# Learned estimates of DFT results for real and hypothetical materials

- Nb4CuC3Sb [P3m1], (11-20) surface: ML-DFT-r2SCAN E$_{surf}$ 1.74 J/m2
- Ba2InRhS6 [P21/c], (012) surface: ML-DFT-r2SCAN E$_{surf}$ 0.46 J/m2
- (100) HgCoP$_2$Te$_6$ surface [P2$_1$, monoclinic]: ML-r2SCAN+rVV10 E$_{surf}$ 0.30 J/m2
- gallium sesquioxide (Ga$_2$O$_3$) [I4/m, tetragonal], (110) face: ML-DFT-r2SCAN E$_{surf}$ 0.81 J/m2
- (10$\bar{1}$) Si$_3$O$_4$ surface [C2, monoclinic]: ML-r2SCAN+rVV10 E$_{surf}$ 1.14 J/m2
- (010) Th$_3$SiC surface [Cmcm, orthorhombic]: ML-DFT-r2SCAN E$_{surf}$ 1.05 J/m2
- (111) TiGa$_3$ surface [Pm$\bar{3}$m, cubic]: ML-DFT-PBEsol E$_{surf}$ 0.76 J/m2
- (110) Mg$_3$Li$_8$Au surface [P422, tetragonal]: ML-DFT-PBEsol E$_{surf}$ 0.62 J/m2
- cobalt(II) antimonate (CoSb$_2$O$_6$) [Pbcn, orthorhombic], (110) face: ML-r2SCAN+U E$_{surf}$ 1.31 J/m2
- (001) SrCu$_2$O$_2$ surface [I4$_1$/amd, tetragonal]: ML-DFT-r2SCAN E$_{surf}$ 0.87 J/m2
- (100) BaCoO$_2$ surface [Cmcm, orthorhombic]: ML-DFT-r2SCAN E$_{surf}$ 0.77 J/m2
- (0001) SrZr$_6$Pb$_2$O$_{15}$ surface [P$\bar{3}$m1, trigonal]: ML-DFT-r2SCAN E$_{surf}$ 0.62 J/m2
- (10$\bar{1}$) KSbSi$_2$S$_6$ surface [P2$_1$, monoclinic]: ML-r2SCAN+rVV10 E$_{surf}$ 0.24 J/m2
- (010) Cu$_3$Hg$_2$TePdSe$_4$ surface [P1, triclinic]: ML-r2SCAN+rVV10 E$_{surf}$ 0.45 J/m2
- (100) ThSiS$_4$ surface [P2$_1$/c, monoclinic]: ML-DFT-r2SCAN E$_{surf}$ 0.29 J/m2
- (30$\bar{3}$1) MnWSi surface [P$\bar{6}$2m, hexagonal]: ML-DFT-r2SCAN E$_{surf}$ 2.36 J/m2
- AgZnInS3 [C222], (021) surface: ML-r2SCAN+rVV10 E$_{surf}$ 0.60 J/m2
- Ca5LaGeSbN2 [Pmmm], (001) surface: ML-DFT-r2SCAN E$_{surf}$ 0.83 J/m2
- (001) SrLaCuTe$_3$ surface [Cmcm, orthorhombic]: ML-r2SCAN+rVV10 E$_{surf}$ 0.52 J/m2
- Li6OBr4 [R-3c], (11-20) surface: ML-r2SCAN+rVV10 E$_{surf}$ 0.31 J/m2
- Li2IrIn8 [P4/mmm], (001) surface: ML-DFT-r2SCAN E$_{surf}$ 0.58 J/m2
- (001) ordered AgGaTe$_{0.5}$S$_{1.5}$ surface [P2, monoclinic]: ML-DFT-r2SCAN E$_{surf}$ 0.36 J/m2
- (10$\bar{1}$1) Au$_2$Co surface [P6$_3$/mmc, hexagonal]: ML-DFT-r2SCAN E$_{surf}$ 1.03 J/m2
- AgZnBSe3 [Pc], (10-1) surface: ML-r2SCAN+rVV10 E$_{surf}$ 0.39 J/m2